Compound  Symmetry  Case  Functional  Remark  Transition level above valence band (+1/0) [eV]
SrCd2As2  P-3m1  As vacancy  ML-DD-RSH-CAM  further charges may be stable  1.02
Mn3HgS4  Pmn21  S on Hg's site  ML-r²SCAN with HSE06 band edges  further charges may be stable  0.57
Na$_{3}$SbO$_{3}$  I$\bar{4}$3m  Cr-on-Sb substitution  ML-DD-RSH-CAM  further charges may be stable  1.39
Sn(SeO3)2  P21/c  F on O's site  ML-r²SCAN with HSE06 band edges  further charges may be stable  2.52
GaNbO$_{4}$  C2/m  Zr-on-Nb substitution  ML-HSE  further charges may be stable  0.80
BaGeAsP  P1  Nb-on-Ba substitution  ML-r²SCAN with HSE06 band edges  further charges may be stable  0.46
AgGa$_{2}$AsSe$_{2}$  I$\bar{4}$m2  Ge-on-Ga substitution  ML-HSE  further charges may be stable  0.90
KY$_{3}$F$_{10}$  Fm$\bar{3}$m  Hf-on-Y substitution  ML-r²SCAN with HSE06 band edges  further charges may be stable  7.86
Ba$_{2}$Ga$_{6}$O$_{11}$  Pnnm  Cr-on-Ga substitution  ML-HSE  further charges may be stable  2.47
ZnBeTe$_{2}$  P3m1  missing Te atom  ML-r²SCAN with HSE06 band edges  further charges may be stable  0.56
La3CuO6  Cmc21  interstitial O  ML-r²SCAN with HSE06 band edges  further charges may be stable  0.80
Al$_{2}$Zn$_{3}$InP$_{3}$S$_{3}$  Pna2$_{1}$  native Zn interstitial  ML-r²SCAN+rVV10 with HSE06 band edges  further charges may be stable  1.93
C$_{6}$H$_{6}$N$_{2}$S  P2$_{1}$/c  N-on-C antisite  ML-r²SCAN with HSE06 band edges  further charges may be stable  1.04
Cd5TeS4  I-4m2  interstitial Co  ML-HSE  further charges may be stable  1.19
Pb$_{2}$Zr$_{3}$O$_{8}$  C2/m  S-on-Zr substitution  ML-HSE  further charges may be stable  0.74
Sr$_{2}$Sn  Pnma  H in an interstitial position  ML-r²SCAN with HSE06 band edges  further charges may be stable  0.22
orthorhombic Sc$_{2}$W$_{3}$O$_{12}$  -  F-on-O substitution  ML-HSE  further charges may be stable  4.34
Rb₂PtCl₆ (rubidium hexachloroplatinate)  Fm3̄m  Ca-for-Rb substitution (Ca_Rb)  ML-r²SCAN+rVV10 with HSE06 band edges  further charges may be stable  2.03
C8H15NO6  P1  C on H's site  ML-HSE  further charges may be stable  2.76
Na$_{2}$Se  Fm$\bar{3}$m  H in an interstitial position  ML-r²SCAN+rVV10 with HSE06 band edges  further charges may be stable  1.72
gunningite (ZnSO$_{4}$·H$_{2}$O)  -  missing O atom  ML-HSE  further charges may be stable  2.03
ZnS  F$\bar{4}$3m  F-on-S substitution  ML-r²SCAN+rVV10 with HSE06 band edges  further charges may be stable  2.73
Ga$_{2}$Cr$_{3}$O$_{12}$  Pbcn  native O interstitial  ML-r²SCAN with HSE06 band edges  further charges may be stable  1.56
CdInAlGeN$_{4}$  Pc  missing N atom  ML-r²SCAN+rVV10 with HSE06 band edges  further charges may be stable  2.41